These calculated values have been blurred a little, so none is exact

We ran approximate HSE06 on a complex of substitutional Zn on the Sn site and a missing O atom in cassiterite (tin(IV) oxide) and found that its association energy (energy cost of separating the pair) for ($\mathrm{Zn_{Sn}}$–$\mathrm{v_{O}}$)$^{••}$ formed from $\mathrm{Zn_{Sn}}^{×}$ + $\mathrm{v_{O}}^{••}$ is 1.34 eV.

We ran approximate HSE06 on Sr on Hf's site next to interstitial Cu in monoclinic HfO2 (space group P21/c) and found that its association energy (energy cost of separating the pair) for ($\mathrm{Sr_{Hf}}$–$\mathrm{Cu_{i}}$)$^{×}$ formed from $\mathrm{Sr_{Hf}}$′′ + $\mathrm{Cu_{i}}^{••}$ is 1.13 eV.

We ran approximate r²SCAN on interstitial Be ($\mathrm{Be_{i}}$) diffusion in bixbyite diindium trioxide (+2 charge state) and found that its energy barrier for three-dimensional migration is 2.03 eV.

When a complex of substitutional C on the O site and substitutional Y on the Zr site in baddeleyite (zirconium(IV) oxide) is calculated with approximate HSE06, the association energy (energy cost of separating the pair) for Fermi level in the middle of the gap is 1.17 eV.